Machine-learning estimates, not calculations

| crystal | theory | remark | work of separation [J/m²] |
|---|---|---|---|
| TiTe2 (0001) [P-3m1]/ScAl3 (111) [Pm-3m] interface | ML-predicted r²SCAN+rVV10 | - | 0.87 |
| HfIr3 (111) [Pm-3m]/CaZn2As2 (0001) [P-3m1] interface | ML-predicted r²SCAN+rVV10 | this method failed a lab check: work of separation | 2.29 |
| P-6m2 WN(0001) on I4/mmm Ba2ZrO4(001) | ML-predicted r²SCAN+rVV10 | this method failed a lab check: work of separation | 1.26 |
| Ti3AlC (100) [Pm-3m]/LaSeF (10-10) [P6_3/mmc] interface | ML-predicted r²SCAN+rVV10 | this method failed a lab check: work of separation | 0.97 |